Surrogate-model predictions

[ML-estimated HSE06] h-BN (P63/mmc), Sb on B's site next to Ta on B's site: binding energy of the complex (Sb_B^-1 + Ta_B^-1 → (Sb_B-Ta_B)^-2, energy released on pairing) = 1.58 eV
[ML-HSE06] silicon, complex formed by an interstitial nickel atom and an interstitial carbon atom (Ni_i–C_i): binding energy of the complex (C_i^+1 + Ni_i^0 → (C_i-Ni_i)^+1, energy released on pairing) = 0.73 eV
[surrogate HSE06] beta-silicon nitride, complex formed by a titanium substitutional on silicon and a beryllium substitutional on silicon (Ti_Si–Be_Si): binding energy of the complex (Be_Si^0 + Ti_Si^0 → (Be_Si-Ti_Si)^0, energy released on pairing) = 0.4 eV
[ML-predicted HSE06] germanium, complex formed by a substitutional oxygen impurity and a substitutional bismuth impurity (O_Ge–Bi_Ge): binding energy of the complex (Fermi level in the middle of the gap, energy released on pairing) = 1.23 eV
[ML-HSE06] 4H-silicon carbide, complex formed by an interstitial lithium atom and a tin substitutional on carbon (Li_i–Sn_C): binding energy of the complex (Sn_C^+1 + Li_i^+1 → (Sn_C-Li_i)^+2, energy released on pairing) = 0.17 eV
[ML-estimated HSE06] gallium arsenide, complex formed by an interstitial fluorine atom and an interstitial carbon atom (F_i–C_i): binding energy of the complex (Fermi level at the valence band maximum, energy released on pairing) = 1.14 eV
[ML-predicted HSE06] rutile SnO2 (P42/mnm), K on Sn's site next to interstitial Cu: binding energy of the complex (K_Sn^-3 + Cu_i^+2 → (K_Sn-Cu_i)^-1, energy released on pairing) = 2.97 eV
[ML-estimated HSE06] gallium nitride, complex formed by a zinc substitutional on gallium and a manganese substitutional on gallium (Zn_Ga–Mn_Ga): binding energy of the complex (Fermi level in the middle of the gap, energy released on pairing) = 0.2 eV
[ML-estimated HSE06] monoclinic ZrO2 (P21/c), Ba on Zr's site next to interstitial Ni: binding energy of the complex (Ba_Zr^-2 + Ni_i^0 → (Ba_Zr-Ni_i)^-2, energy released on pairing) = 0.48 eV
[ML-predicted HSE06] corundum (alumina), complex formed by an yttrium substitutional on aluminum and a boron substitutional on aluminum (Y_Al–B_Al): binding energy of the complex (B_Al^-2 + Y_Al^0 + 2 e⁻ → (B_Al-Y_Al)^-4, energy released on pairing) = 1.12 eV
[estimated HSE06] monoclinic hafnium oxide (P21/c, No. 14), complex formed by a rhenium substitutional on hafnium and a phosphorus substitutional on hafnium (Re_Hf–P_Hf): binding energy of the complex (P_Hf^+1 + Re_Hf^+2 → (P_Hf-Re_Hf)^+3, energy released on pairing) = 0.25 eV
[ML-HSE06] gallium phosphide, complex formed by an interstitial sodium atom and an aluminum substitutional on gallium (Na_i–Al_Ga): binding energy of the complex (Fermi level in the middle of the gap, energy released on pairing) = 0.01 eV
[ML-HSE06] 2H-tungsten disulfide, complex formed by a rhenium substitutional on tungsten and an iodine substitutional on sulfur (Re_W–I_S): binding energy of the complex (neutral pair from neutral constituents, energy released on pairing) = 0.63 eV
[estimated HSE06] disilicon dinitride oxide (Cmc21, No. 36), complex formed by an interstitial sodium atom and a phosphorus substitutional on silicon (Na_i–P_Si): binding energy of the complex (P_Si^-1 + Na_i^-1 → (P_Si-Na_i)^-2, energy released on pairing) = 2.09 eV
[surrogate HSE06] zinc oxide, complex formed by an interstitial iron atom and an indium substitutional on zinc (Fe_i–In_Zn): binding energy of the complex (In_Zn^+1 + Fe_i^0 → (In_Zn-Fe_i)^+1, energy released on pairing) = -0.02 eV
[estimated HSE06] rutile germanium dioxide (P42/mnm, No. 136), complex formed by a tungsten substitutional on germanium and a silicon substitutional on germanium (W_Ge–Si_Ge): binding energy of the complex (Si_Ge^0 + W_Ge^+2 → (Si_Ge-W_Ge)^+2, energy released on pairing) = 0.14 eV
[estimated HSE06] zinc-blende ZnS, complex formed by an interstitial copper atom and a titanium substitutional on zinc (Cu_i–Ti_Zn): binding energy of the complex (Ti_Zn^+1 + Cu_i^+1 → (Ti_Zn-Cu_i)^+2, energy released on pairing) = -0.18 eV
[estimated HSE06] beta-gallium oxide (C2/m, No. 12), complex formed by interstitial gallium and a lithium substitutional on gallium (Ga_i–Li_Ga): binding energy of the complex (neutral pair from neutral constituents, energy released on pairing) = 8.34 eV
[surrogate HSE06] alpha-quartz silica (P3221, No. 154), complex formed by a zinc substitutional on silicon and an antimony substitutional on silicon (Zn_Si–Sb_Si): binding energy of the complex (Sb_Si^-1 + Zn_Si^-2 → (Sb_Si-Zn_Si)^-3, energy released on pairing) = -1.17 eV
[ML-HSE06] cubic yttrium oxide, complex formed by a tantalum substitutional on yttrium and a carbon substitutional on yttrium (Ta_Y–C_Y): binding energy of the complex (C_Y^-3 + Ta_Y^0 → (C_Y-Ta_Y)^-3, energy released on pairing) = 2.26 eV
[surrogate HSE06] cubic scandium oxide, complex formed by an interstitial nickel atom and a lithium substitutional on scandium (Ni_i–Li_Sc): binding energy of the complex (Fermi level in the middle of the gap, energy released on pairing) = 1.53 eV
[ML-estimated HSE06] indium phosphide, complex formed by a zinc substitutional on indium and a sodium substitutional on indium (Zn_In–Na_In): binding energy of the complex (neutral pair from neutral constituents, energy released on pairing) = 0.51 eV
[ML-estimated HSE06] zinc-blende GaSb (F-43m), N on Sb's site next to O on Sb's site: binding energy of the complex (neutral pair from neutral constituents, energy released on pairing) = 0.39 eV
[ML-predicted HSE06] cuprite (cuprous oxide), complex formed by an interstitial chromium atom and a zinc substitutional on copper (Cr_i–Zn_Cu): binding energy of the complex (Zn_Cu^0 + Cr_i^0 → (Zn_Cu-Cr_i)^0, energy released on pairing) = 0.72 eV